Estimates, from a fitted model

For each compound: ML-estimated bulk modulus B [GPa]; ML-estimated coefficient of thermal conductivity [W/(m K)]; ML-estimated Debye temperature θ_D [kelvin]; ML-estimated mean atomic volume [Å³]; ML-estimated modulus of elasticity [GPa]
NaSnSi2O6, 99 4.42 558 11.8 140
In3Ni, 77 28.1 242 21 90
CsCu2O2, 40.1 1.59 209 18.6 42
BaLaGa4, 53 8.2 271 26 90
Ag6ScSiC4, 110 2.60 284 14.4 120
Nb2.4Sn1.6, 146 7.8 311 19.3 180
Gd2Mo1.2Cr0.8C3, 145 6.8 365 14.4 190
CeAg3S4, 58 0.81 208 21 50
La3Hf3HO11, 158 2.11 418 13.6 190
Sr2SnTe3F2, 35.1 1.07 203 27 47
TiNbGaC, 183 25.6 547 13.8 280
AlN2, 267 63 1191 8.0 532
Cs0.25K0.75, 2.76 40.6 67.0 86 2.3
Mn3P4H2Ca2O16, 77 1.95 493 11.4 100
PrSc0.9Sb0.9Bi0.1, 67 4.43 244 27 90
Fe0.05Ga0.95F3, 32.8 6.4 436 11.8 90
NaLaAs2H4CO7, 41.7 1.26 318 12.4 46
LaHoCo10, 117 14.7 306 14.3 120
Ce2SmB4Ru2Rh6, 190 10.3 342 14.4 200
Re2As, 269 17.1 383 14.8 330
AlSn2, 56 39.2 239 24 66
Hg0.8Cd0.2H2 (Fm-3m), 19.1 1.48 149 14.3 23
Zn(ZrN)2, 179 14.4 486 13.2 250
Al0.8Co6.32W0.8712Nb0.0088, 209 20.7 456 11.6 270